Within ML-r2SCAN meta-GGA, GaRh3Ta2 (P4/mmm) is found to have a cohesive energy per atom with spin-orbit coupling (SOC) of 6.22 eV atom⁻¹.